Estimates, from a fitted model

Columns: ML-estimated total thermal conductivity [W/m·K]; ML-estimated T_m [K]
DySbRh, 9.2 1842
Ag8Ge0.8Hf0.2S6 [Pna21], 0.262 1104
Co6.26Fe2.74S8, 4.10 1318
AsH$_2$Br$_3$, 0.94 299
Tb$_{0.97}$Nd$_{0.03}$Fe$_4$P$_{12}$, 7.8 1588
cubic AgBiO$_2$ [Fm$\bar{3}$m], 1.61 1201
VSeS, 3.34 1232
cubic ordered In$_{0.75}$Al$_{1.25}$O$_3$ [Ia$\bar{3}$d], 8.1 2137
Ba0.67Sr0.33F2, 3.12 1579
Cu$_{0.3}$Li$_{0.45}$Ag$_{0.2}$GaS$_2$, 2.05 1288
ordered ZnTe$_{0.25}$Se$_{0.75}$, 6.3 1669
KCa0.1Fe0.9W2O8, 2.51 1330
Ca$_{2.958}$Mn$_{0.003}$Fe$_{0.099}$Al$_{1.94}$Si$_{2.4}$Ir$_{0.6}$O$_{12}$, 5.1 1823
Cd2Si [Fm-3m], 10.5 859
dysprosium monoselenide (DySe), 20.8 2468
Al$_2$SnPbSe$_6$, 0.67 1061